Values estimated by a neural network for known or invented materials (not first-principles results).

Calculations on Pb$_3$Si$_8$ (lead silicide) (space group R-3m) with ML-r2SCAN+rVV10 yield a mean atomic volume of 24 Å³ per atom.